ML-HSE06+SOC gives the Si–MgSeTe (Te content 6.25%) heterointerface on AlSb(001) (remark: this method failed a lab check) an electron barrier from the first layer into the second of 1.18 eV. ML-HSE06+SOC predicts that the GaAsP (P content 37.5%)–AlGaP (Al content 12.5%) heterointerface on InP(001) (remark: this method failed a lab check) has an electron barrier from the first layer into the second of -0.05 eV. ML-HSE06+SOC predicts that the AlGaAs (Al content 81.25%)–InGaP (In content 43.75%) heterointerface on AlAs(110) (remark: this method failed a lab check) has an electron barrier from the first layer into the second of -0.06 eV. ML-HSE06+SOC predicts that the InGaP (In content 25%)–AlGaP (Al content 31.25%) heterointerface on Al0.5Ga0.5P(001) (remark: this method failed a lab check) has an electron barrier from the first layer into the second of -0.12 eV. ML-HSE06+SOC predicts that In0.0625Ga0.9375As/In0.25Ga0.75As0.3125P0.6875 on InP(110) (remark: this method failed a lab check) has an electron barrier from the first layer into the second of 0.20 eV. ML-HSE06+SOC gives the AlGaAs (Al content 6.25%)–GaAs heterointerface on Al0.5625Ga0.4375As(001) (remark: this method failed a lab check) an electron barrier from the first layer into the second of -0.03 eV. ML-HSE06+SOC predicts that the In0.6875Al0.3125As0.9375P0.0625–Al0.75Ga0.25As0.25Sb0.75 heterointerface on InP(001) (remark: this method failed a lab check) has an electron barrier from the first layer into the second of 0.68 eV. ML-HSE06+SOC gives the SiGe (Ge content 87.5%)–InAlP (In content 6.25%) heterointerface on GaAs(001) (remark: this method failed a lab check) an electron barrier from the first layer into the second of -0.38 eV. ML-HSE06+SOC predicts that the InAs–In0.375Ga0.625As0.3125Sb0.6875 heterointerface on InP(001) (remark: this method failed a lab check) has an electron barrier from the first layer into the second of 0.61 eV. ML-HSE06+SOC gives Si0.0625Ge0.9375/Si0.25Ge0.75 on Si0.5625Ge0.4375(001) (remark: this method failed a lab check) an electron barrier from the first layer into the second of -0.08 eV. ML-HSE06+SOC gives the CdMgS (Cd content 18.75%)–ZnSe heterointerface on GaAs(001) (remark: this method failed a lab check) an electron barrier from the first layer into the second of -0.21 eV. ML-HSE06+SOC gives the InAlP (In content 87.5%)–In0.6875Ga0.3125As0.1875P0.8125 heterointerface on InP(001) (remark: this method failed a lab check) an electron barrier from the first layer into the second of -0.19 eV.